Estimates from a network trained on simulations for materials that may not exist

In0.6875Al0.0625Ga0.25As/InAlP (In fraction 0.875) heterojunction, coherently strained to (001)-oriented InP; ML-HSE06 + SOC (remark: this method failed a lab check); conduction band discontinuity ΔEc (positive if higher in In0.875Al0.125P) 0.50 eV
Ge/Al0.5Ga0.5P on GaP(001); ML-HSE06 + SOC (remark: this method failed a lab check); conduction band discontinuity ΔEc (positive if higher in Al0.5Ga0.5P) -0.10 eV
In0.75Ga0.25As/In0.5625Al0.3125Ga0.125P on InP(001); ML-HSE06 + SOC (remark: this method failed a lab check); conduction band discontinuity ΔEc (positive if higher in In0.5625Al0.3125Ga0.125P) 0.85 eV
InGaAs (In fraction 0.5625)/GaAsSb (Sb fraction 0.4375) heterojunction, coherently strained to (001)-oriented ZnTe; ML-HSE06 + SOC (remark: this method failed a lab check); conduction band discontinuity ΔEc (positive if higher in GaAs0.5625Sb0.4375) 0.36 eV
SiGe (Ge fraction 0.25)/Si0.78125Ge0.125Sn0.09375 heterojunction, coherently strained to (001)-oriented Si; ML-HSE06 + SOC (remark: this method failed a lab check); conduction band discontinuity ΔEc (positive if higher in Si0.78125Ge0.125Sn0.09375) -0.08 eV
In0.1875Al0.125Ga0.6875As/GaPSb (Sb fraction 0.375) heterojunction, coherently strained to (110)-oriented GaAs; ML-HSE06 + SOC (remark: this method failed a lab check); conduction band discontinuity ΔEc (positive if higher in GaP0.625Sb0.375) 0.32 eV
In0.25Ga0.75As0.8125P0.1875/Ge0.875Sn0.125 on GaAs(001); ML-HSE06 + SOC (remark: this method failed a lab check); conduction band discontinuity ΔEc (positive if higher in Ge0.875Sn0.125) -0.01 eV
In0.125Al0.1875Ga0.6875As/AlGaAs (Al fraction 0.3125) heterojunction, coherently strained to (001)-oriented GaP; ML-HSE06 + SOC (remark: this method failed a lab check); conduction band discontinuity ΔEc (positive if higher in Al0.3125Ga0.6875As) 0.06 eV
Al0.5625Ga0.4375As0.3125Sb0.6875/InAlP (In fraction 0.5625) heterojunction, coherently strained to (110)-oriented InAs0.6875Sb0.3125; ML-HSE06 + SOC (remark: this method failed a lab check); conduction band discontinuity ΔEc (positive if higher in In0.5625Al0.4375P) -0.45 eV
InAsP (P fraction 0.6875)/Al0.375Ga0.625As0.625Sb0.375 heterojunction, coherently strained to (110)-oriented In0.9375Ga0.0625As; ML-HSE06 + SOC (remark: this method failed a lab check); conduction band discontinuity ΔEc (positive if higher in Al0.375Ga0.625As0.625Sb0.375) 0.36 eV
AlAsSb (Sb fraction 0.5625)/InAlAs (In fraction 0.5625) heterojunction, coherently strained to (001)-oriented GaAs; ML-HSE06 + SOC (remark: this method failed a lab check); conduction band discontinuity ΔEc (positive if higher in In0.5625Al0.4375As) -0.03 eV
InAsP (P fraction 0.125)/InPSb (Sb fraction 0.125) heterojunction, coherently strained to (001)-oriented InP; ML-HSE06 + SOC (remark: this method failed a lab check); conduction band discontinuity ΔEc (positive if higher in InP0.875Sb0.125) 0.33 eV
In0.3125Ga0.6875As0.0625Sb0.9375/In0.25Al0.75As0.125Sb0.875 heterojunction, coherently strained to (001)-oriented GaSb; ML-HSE06 + SOC (remark: this method failed a lab check); conduction band discontinuity ΔEc (positive if higher in In0.25Al0.75As0.125Sb0.875) 0.67 eV
GaSb/CdSeTe (Te fraction 0.8125) heterojunction, coherently strained to (001)-oriented CdSe0.625Te0.375; ML-HSE06 + SOC (remark: this method failed a lab check); conduction band discontinuity ΔEc (positive if higher in CdSe0.1875Te0.8125) -0.03 eV
GaAsSb (Sb fraction 0.75)/InAs heterojunction, coherently strained to (110)-oriented Zn0.125Mg0.875Se; ML-HSE06 + SOC (remark: this method failed a lab check); conduction band discontinuity ΔEc (positive if higher in InAs) -0.74 eV
In0.3125Ga0.6875As0.75Sb0.25/InAs heterojunction, coherently strained to (001)-oriented GaSb; ML-HSE06 + SOC (remark: this method failed a lab check); conduction band discontinuity ΔEc (positive if higher in InAs) -0.18 eV